Calculated results with some random noise added

{"compound": "ferroelectric orthorhombic HfO2", "system": "N_O-Y_Hf complex", "method": "approximate HSE06", "(+2/+1) double donor level above the valence band [eV]": 1.71}